Estimates for ideal, clean interfaces

With estimated r2SCAN+rVV10, we obtain for cubic KMgF3 (100) on top of rhombohedral CaGa2As2 (10-14) an ideal work of separation of 0.64 J m-2.